Predictions of a model fitted to DFT for known or invented materials (not first-principles results):

Crystal	Space group	Method	Plasma frequency [eV]
MnPt2Te6	C2/m	ML-r2SCAN	2.36